Machine-learning estimates, not calculations

* R-3m Ca2Pt3O8(0001) on P63/m Ba4Ta2O9(0001): estimated r2SCAN+rVV10 work of separation W_sep 1.3 J m-2
* orthorhombic V2C (010) on a rhombohedral Sb (0001) substrate: estimated r2SCAN+rVV10 work of separation W_sep 1.8 J m-2
* F-43m BN(110) on Cc Cu2GeSe3(010): estimated r2SCAN+rVV10 work of separation W_sep 0.3 J m-2
* R-3 La4Ti3O12(0001) on Fm-3m Ar(111): estimated r2SCAN+rVV10 work of separation W_sep 0.2 J m-2
* α-Al (110) on an orthorhombic KCuO2 (110) substrate: estimated r2SCAN+rVV10 (remark: this method failed a lab check: work of separation) work of separation W_sep 1.1 J m-2
* cubic LaPt2 (100) on a zinc-blende ZnTe (100) substrate: estimated r2SCAN+rVV10 (remark: this method failed a lab check: work of separation) work of separation W_sep 1.8 J m-2
* tetragonal HfO2 (001) on a tetragonal NiSi3P4 (100) substrate: estimated r2SCAN+rVV10 work of separation W_sep 1.1 J m-2
* cubic SrMg (111) on a cubic YPd3 (111) substrate: estimated r2SCAN+rVV10 work of separation W_sep 2.6 J m-2